Estimated by a model fitted to DFT

Task: estimate the ML-predicted r²SCAN+rVV10 result for SrTl(111) grown on Ba$_2$MgWO$_6$(111) (remark: this method failed a lab check: work of separation).
Answer: work per unit area to separate the interface into two free surfaces 1.8 J m⁻²

Q: What does ML-predicted r²SCAN+rVV10 give for Rh(110) grown on Sr$_2$Ru$_3$O$_{10}$(100)?
A: The work per unit area to separate the interface into two free surfaces is 2.1 J m⁻².

Task: estimate the ML-predicted r²SCAN+rVV10 result for TaRu(101) grown on LiNbO$_2$(0001) (remark: this method failed a lab check: work of separation).
Answer: work per unit area to separate the interface into two free surfaces 1 J m⁻²

Q: What does ML-predicted r²SCAN+rVV10 give for tetragonal GeO$_2$(100) grown on Rh$_2$O$_3$(001)?
A: The work per unit area to separate the interface into two free surfaces is 1.9 J m⁻².

Q: What does ML-predicted r²SCAN+rVV10 give for P-4m2 CdZnTe2(100) [zincblende (110)] on Fd-3m Ge(110)?
A: The work per unit area to separate the interface into two free surfaces is 1 J m⁻².

Task: estimate the ML-predicted r²SCAN+rVV10 result for the Zr-terminated SrZrO$_3$(010) (orthorhombic perovskite structure)–Ir(111) interface (remark: this method failed a lab check: a work of adhesion's change between two substrates).
Answer: reversible work per unit area to separate the interface into two free surfaces 1.6 J m⁻²

Q: What does ML-predicted r²SCAN+rVV10 give for YNiSb(110) grown on Al$_2$TiO$_5$(011)?
A: The work per unit area to separate the interface into two free surfaces is 0.7 J m⁻².

Task: estimate the ML-predicted r²SCAN+rVV10 result for Na(110) on PtCoO2(01−12) (delafossite structure) (remark: this method has passed no lab check, and failed one on pairs that react).
Answer: reversible work per unit area to separate the interface into two free surfaces 1.5 J m⁻²

Task: estimate the ML-predicted r²SCAN+rVV10 result for NbFeSb(110) grown on Ge$_2$Sb$_2$Te$_5$(0001).
Answer: work per unit area to separate the interface into two free surfaces 1.2 J m⁻²

Task: estimate the ML-predicted r²SCAN+rVV10 result for K(111) grown on NbGa$_3$(101).
Answer: work per unit area to separate the interface into two free surfaces 1.1 J m⁻²

Q: What does ML-predicted r²SCAN+rVV10 give for the Ta$_2$Si(101) (CuAl2 structure)–Pb(001) interface (remark: this method has passed no lab check, and failed one on pairs that react)?
A: The reversible work per unit area to separate the interface into two free surfaces is 1.8 J m⁻².

Task: estimate the ML-predicted r²SCAN+rVV10 result for CoSn$_2$(110) grown on YB$_{12}$(110).
Answer: work per unit area to separate the interface into two free surfaces 2.4 J m⁻²